Estimates from a network trained on simulations for known or invented materials (not calculations)

crystal	space group	system	method	remark	result
Fe₃Au	No. 225	(331) facet	ML-DFT (r2SCAN)	-	work function 4.40 eV
Sc₃InN	No. 74	-	ML-DFT (r2SCAN)	-	plasma frequency 2.55 eV
BaAl₂HfO₆	No. 15	(010) facet, from the bulk band edges	ML-hybrid DFT (HSE06)	-	ionization potential 6.96 eV
C7H5ClO2Os	P21/c	(001) surface, from the bulk band edges	ML-hybrid DFT (HSE06)	-	ionization potential 6.69 eV
wurtzite-structured BeO(112̄0) covered by Tl(0001)	-	-	ML-r2SCAN+rVV10 with HSE06 band edges	-	electron barrier 4.36 eV
Co₂B₂O₅	No. 2	neutral B vacancy (V_B), B-rich	ML-r2SCAN+U	-	formation energy 7.87 eV
Pm-3m FeNi3(110) on R-3 Sc6WO12(10-11)	-	-	ML-r2SCAN+rVV10 with HSE06 band edges	this method failed a lab check	electron barrier 0.83 eV
amorphous N44Al36Sr20 oxynitride with 42% N	-	-	ML-r2SCAN+rVV10	a learned potential made the glass	density 3.51 g/cm³
K₂Se₃(100) on top of LaCuOSe(100)	-	-	ML-r2SCAN+rVV10	this method failed a lab check	work of separation 0.54 J/m²
In0.75Al0.25Sb/In0.75Ga0.25As on In0.4375Al0.5625Sb(001)	-	-	ML-HSE06 + spin-orbit coupling	this method failed a lab check	hole barrier from the first layer into the second 0.24 eV
crystalline Zr₃NbN₄ gate on a-ZrO₂	-	-	ML-DFT (r2SCAN)	a learned potential made the glass; this method failed a lab check	effective work function 3.48 eV
La3Pu2MgGe3S15	Pm	-	ML-DFT (r2SCAN)	-	estimated band gap 0.28 eV
Li₂SiV(P₂O₇)₂	No. 1	-	ML-r2SCAN+U	-	hole mass 32.0 m_e
Sr₂TiO₄(001) on a tetragonal BaTiO₃(100) substrate	-	-	ML-r2SCAN+rVV10 with HSE06 band edges	-	valence offset (film less substrate) -0.33 eV
a-Ba₆₁Se₁₄Si₂₅	-	-	ML-r2SCAN+rVV10	a learned potential made the glass	formation energy -0.78 eV/atom
PbTiO₃/SrHf₀.₂₅Ti₀.₇₅O₃ heterojunction (substrate: SrTiO₃(001))	-	-	an ML model of a dielectric-dependent hybrid + spin-orbit coupling	this method failed a lab check	electron barrier from the first layer into the second 0.15 eV